Estimates for ideal, clean interfaces

| Formula | Method | Remark | Result |
|---|---|---|---|
| P-6m2 MoP(0001) on Pm-3m NbIr3(111) | ML-predicted r2SCAN+rVV10 | - | ideal work of separation (W_sep) 5.5 J m⁻² |
| Cs(100)/CuSe2(010) junction | ML-predicted r2SCAN+rVV10 | - | ideal work of separation (W_sep) 1.1 J m⁻² |
| TiB2(10-11)/NbIr(101) junction | ML-predicted r2SCAN+rVV10 | - | ideal work of separation (W_sep) 4.3 J m⁻² |
| Cu3Au(111)–MoSi2(001) interface | ML-predicted r2SCAN+rVV10 | this method has passed no lab check, and failed one on pairs that react | separation work 3.1 J m⁻² |